# Estimates from a network trained on simulations (not simulated directly)

Calculations on the Cu_Al defect in ordered In0.25Al0.75P [P-43m] with an ML model of the study of a defect (r2SCAN, against HSE06's band edges, with one trapped carrier's self-interaction removed) (remark: further charges may be stable) yield a mid-gap defect formation energy in the most favourable chemical-potential limit of 1.39 eV. Calculations on Mg2Ti9As12WO53 [P2] with ML-r2SCAN yield an electronic contribution to the dielectric constant from r2SCAN of 3.93. Calculations on the Na/ZnTe (001) interface with ML-r2SCAN yield a γ_int of -2.55 J m⁻². Calculations on YAl2N3 [Cmc21] (at 300 K) with ML-r2SCAN yield a monoisotopic lattice thermal conductivity of 19.1 W m-1 K-1. Calculations on glassy MgBCaON (39.7 at.% Mg, 5 at.% B, 5 at.% Ca, 46.8 at.% O and 3.5 at.% N) with ML-r2SCAN+rVV10 (remark: a learned potential made the glass) yield a modulus of elasticity of 110 GPa. Calculations on the (211) surface of HfP2O6 [Pa-3] with ML-r2SCAN yield a specific surface energy of 0.88 J m⁻². Calculations on Ni6TiHf2Cr3(101) surface [I4/mmm] with ML-r2SCAN yield a specific surface energy of 2.26 J m⁻². With ML-r2SCAN+rVV10 with HSE06 band edges, we obtain for single-layer BiOBr supported on Rh (100) (remark: this method failed a lab check) an Ec − EF at the interface of -0.38 eV.